Estimates, from a fitted model

compound | ML-estimated band gap energy [electron volts]
Cs2Fe0.06Hg3I7.94 2.42
P₀.₁As₁.₉O₃ 4.00
Cd₃Se₂I₃Br₈Cl₃ 2.41
La₅NbPd₄O₁₄ (lanthanum niobium palladium oxide) 1.44
InRuS (indium ruthenium sulfide) 0.63
TiBr0.85I0.15O 1.87
GeSO 3.98
NaTbSe4 1.62
NaFe₀.₉₈Mg₀.₀₂S₂ (sodium iron magnesium sulfide) 1.26
Ca₂SiTe₄ 1.42
P4̄3m LiCu₃GeSe₄ 1.47
CdCu16Ge2Se13 1.13
SrPSbO₂ 1.73
SmBiO3 2.85
Pt(IO3)2 2.01
Cs₃.₈₄HHgO₀.₅Rb₀.₁₆Se₄ 1.78